Estimates from a network trained on simulations for possibly hypothetical materials (not calculations).

With ML-HSE06 + SOC, we obtain for Hg0.6875Zn0.3125S0.5Te0.5/In0.375Ga0.625As0.8125Sb0.1875 on GaSb(110) (remark: this method failed a lab check) a conduction-band edge of the second layer above that of the first layer of -0.05 eV. With ML-HSE06 + SOC, we obtain for ZnCdSe (Zn fraction 0.875)/ZnMgSe (Zn fraction 0.8125) grown on ZnS0.5Te0.5(001) (remark: this method failed a lab check) a conduction-band edge of the second layer above that of the first layer of 0.17 eV. Calculations on AlGaAs (Al fraction 0.5)/GaPSb (Sb fraction 0.5) grown on GaAs(001) with ML-HSE06 + SOC (remark: this method failed a lab check) yield a conduction-band edge of the second layer above that of the first layer of -0.01 eV. With ML-HSE06 + SOC, we obtain for InGaAs (In fraction 0.5)/In0.75Ga0.25As0.875P0.125 grown on GaSb(110) (remark: this method failed a lab check) a conduction-band edge of the second layer above that of the first layer of 0.04 eV. Calculations on Zn0.375Cd0.625S0.5625Se0.4375/In0.0625Ga0.9375As0.75P0.25 on In0.1875Al0.8125As(001) with ML-HSE06 + SOC (remark: this method failed a lab check) yield a conduction-band edge of the second layer above that of the first layer of 0.30 eV. With ML-HSE06 + SOC, we obtain for AlGaP (Al fraction 0.1875)/ZnSeTe (Te fraction 0.1875) grown on GaP(001) (remark: this method failed a lab check) a conduction-band edge of the second layer above that of the first layer of -0.05 eV. With ML-HSE06 + SOC, we obtain for Al0.5625Ga0.4375As0.1875Sb0.8125/GaSb grown on InAs(110) (remark: this method failed a lab check) a conduction-band edge of the second layer above that of the first layer of -0.26 eV. With ML-HSE06 + SOC, we obtain for InGaAs (In fraction 0.75)/ZnSTe (Te fraction 0.75) grown on InAs0.6875P0.3125(001) (remark: this method failed a lab check) a conduction-band edge of the second layer above that of the first layer of 1.13 eV. Calculations on Si0.3125Ge0.6875/Si0.40625Ge0.59375 on Ge(001) with ML-HSE06 + SOC (remark: this method failed a lab check) yield a conduction-band edge of the second layer above that of the first layer of -0.10 eV. Calculations on Al0.0625Ga0.9375P0.625Sb0.375/Zn0.9375Mg0.0625S0.1875Se0.8125 on GaAs(001) with ML-HSE06 + SOC (remark: this method failed a lab check) yield a conduction-band edge of the second layer above that of the first layer of -0.24 eV. With ML-HSE06 + SOC, we obtain for InGaP (In fraction 0.5)/In0.5625Al0.1875Ga0.25As0.8125P0.1875 grown on GaAs(001) (remark: this method failed a lab check) a conduction-band edge of the second layer above that of the first layer of -0.32 eV. Calculations on In0.125Al0.875P/In0.3125Al0.1875Ga0.5P on GaP(001) with ML-HSE06 + SOC (remark: this method failed a lab check) yield a conduction-band edge of the second layer above that of the first layer of 0.34 eV. Calculations on AlGaAs (Al fraction 0.1875)/MgSe grown on InP(001) with ML-HSE06 + SOC (remark: this method failed a lab check) yield a conduction-band edge of the second layer above that of the first layer of 0.56 eV. With ML-HSE06 + SOC, we obtain for AlAsSb (Sb fraction 0.25)/In0.5625Al0.3125Ga0.125P grown on AlAs(001) (remark: this method failed a lab check) a conduction-band edge of the second layer above that of the first layer of 0.20 eV. Calculations on In0.4375Al0.4375Ga0.125P/GaAsP (P fraction 0.75) grown on GaAs(110) with ML-HSE06 + SOC (remark: this method failed a lab check) yield a conduction-band edge of the second layer above that of the first layer of 0.00 eV. With ML-HSE06 + SOC, we obtain for In0.75Al0.25As0.1875P0.8125/InP grown on GaAs(001) (remark: this method failed a lab check) a conduction-band edge of the second layer above that of the first layer of -0.28 eV. Calculations on AlAs0.1875Sb0.8125/In0.6875Al0.25Ga0.0625As on GaSb(001) with ML-HSE06 + SOC (remark: this method failed a lab check) yield a conduction-band edge of the second layer above that of the first layer of -1.00 eV. With ML-HSE06 + SOC, we obtain for GaAsP (P fraction 0.1875)/InGaP (In fraction 0.125) grown on In0.3125Al0.6875P(001) (remark: this method failed a lab check) a conduction-band edge of the second layer above that of the first layer of 0.02 eV. With ML-HSE06 + SOC, we obtain for InGaP (In fraction 0.3125)/GaP grown on GaAs(001) (remark: this method failed a lab check) a conduction-band edge of the second layer above that of the first layer of -0.24 eV. With ML-HSE06 + SOC, we obtain for In0.3125Ga0.6875As0.9375Sb0.0625/InGaAs (In fraction 0.0625) grown on GaP0.75Sb0.25(001) (remark: this method failed a lab check) a conduction-band edge of the second layer above that of the first layer of 0.23 eV. Calculations on In0.3125Ga0.6875As/In0.3125Al0.6875As0.125P0.875 on InAs0.75P0.25(001) with ML-HSE06 + SOC (remark: this method failed a lab check) yield a conduction-band edge of the second layer above that of the first layer of 0.61 eV. Calculations on In0.1875Al0.8125As0.625Sb0.375/In0.75Al0.25P on GaAs(001) with ML-HSE06 + SOC (remark: this method failed a lab check) yield a conduction-band edge of the second layer above that of the first layer of 0.07 eV. With ML-HSE06 + SOC, we obtain for InGaP (In fraction 0.3125)/Al0.25Ga0.75As0.0625P0.9375 grown on AlAs0.9375P0.0625(001) (remark: this method failed a lab check) a conduction-band edge of the second layer above that of the first layer of -0.25 eV. With ML-HSE06 + SOC, we obtain for GaPSb (Sb fraction 0.6875)/In0.4375Al0.4375Ga0.125As grown on GaSb(001) (remark: this method failed a lab check) a conduction-band edge of the second layer above that of the first layer of -0.14 eV.